Machine-learning estimates, not calculations

rock-salt NdTe(100) on a cubic TaN(100) substrate / estimated r2SCAN+rVV10 / work of separation (WoS) 1.37 J/m2
TiSi2(010) (Cmcm) on an orthorhombic SrGd2O4(001) substrate / estimated r2SCAN+rVV10 (remark: this method failed a lab check: work of separation) / work of separation (WoS) 2.22 J/m2
tetragonal Th2N2Te(103) on an orthorhombic Rb2PtS2(011) substrate / estimated r2SCAN+rVV10 / work of separation (WoS) 0.39 J/m2
hexagonal Tm(10-10) on a tetragonal MnIr(112) substrate / estimated r2SCAN+rVV10 / work of separation (WoS) 3.78 J/m2
hexagonal MnSb(10-10) on a tetragonal CuInSe2(101) substrate / estimated r2SCAN+rVV10 (remark: this method failed a lab check: work of separation) / work of separation (WoS) 0.86 J/m2
cubic LiZn(110) on an orthorhombic CaAg(111) substrate / estimated r2SCAN+rVV10 / work of separation (WoS) 1.45 J/m2
cubic RuAl(110) on a hexagonal SrAgP(10-12) substrate / estimated r2SCAN+rVV10 (remark: this method failed a lab check: work of separation) / work of separation (WoS) 2.1 J/m2
hexagonal Zr3Al3C5(0001) on a cubic BAs(111)B substrate / estimated r2SCAN+rVV10 (remark: this method failed a lab check: work of separation) / work of separation (WoS) 2.83 J/m2
ZrSi2-type HfGe2(001) on a CrB-type NiB(110) substrate / estimated r2SCAN+rVV10 / work of separation (WoS) 2.89 J/m2
monoclinic Nb2Se(100) on a B2 TiTc(110) substrate / estimated r2SCAN+rVV10 / work of separation (WoS) 3 J/m2
cubic NiAl(110) on a cubic Fe3O4(100) substrate / estimated r2SCAN+rVV10 / work of separation (WoS) 1.96 J/m2
Pnma TiSi(110) on Fm-3m Rb2TeCl6(110) / estimated r2SCAN+rVV10 (remark: this method failed a lab check: work of separation) / work of separation (WoS) 1.08 J/m2
orthorhombic CuTe(001) on a cubic YSe(100) substrate / estimated r2SCAN+rVV10 / work of separation (WoS) 1.06 J/m2
hexagonal Zr5Al3C(0001) on a C40 TaGe2(0001) substrate / estimated r2SCAN+rVV10 / work of separation (WoS) 3.49 J/m2
R3c BiAlO3(11-20) on Fd-3m MgSc2S4(110) / estimated r2SCAN+rVV10 / work of separation (WoS) 1.46 J/m2
CrB-type NiB(110) on a cubic TiRu(100) substrate / estimated r2SCAN+rVV10 / work of separation (WoS) 5.4 J/m2